ML estimates for known or invented materials

| Compound | Symmetry | Case | Theory | Remark | Result |
|---|---|---|---|---|---|
| tetragonal CuAlSe2(103) covered by monoclinic Ir4Si5(001) | - | - | ML-r2SCAN+rVV10 with HSE06 band edges | this method failed a lab check | n-SBH 1.32 eV |
| rubidium cadmium chloride | Pnma | tellurium on the chlorine site (Te_Cl), at the chemical potential limit most favorable to the defect | ML-r2SCAN+rVV10 with HSE06 band edges | further charges may be stable | formation energy with the Fermi level at midgap 1.29 eV |